Estimated by a model fitted to DFT

ML-estimated r2SCAN run on CdTe, Sb diffusing interstitially, singly negative finished: migration barrier = 0.68 eV